Estimates for ideal, clean interfaces

Task: estimate the ML-estimated r2SCAN+rVV10 result for a film of cubic ScPt3 (100) on monoclinic As2Te3 (100) (remark: this method failed a lab check: work of separation).
Answer: work of separation (WoS) 1.79 J m⁻²

Task: estimate the ML-estimated r2SCAN+rVV10 result for Fm-3m PbF2(111) on F-43m CuCl(100).
Answer: work of separation (WoS) 0.48 J m⁻²

Task: estimate the ML-estimated r2SCAN+rVV10 result for a film of cubic Pd13Te3 (111) on fcc Ag (100).
Answer: work of separation (WoS) 2.44 J m⁻²

Task: estimate the ML-estimated r2SCAN+rVV10 result for a film of hexagonal CrSi2 (10-10) on tetragonal HgCdTe2 (001) [zincblende (100)].
Answer: work of separation (WoS) 1.38 J m⁻²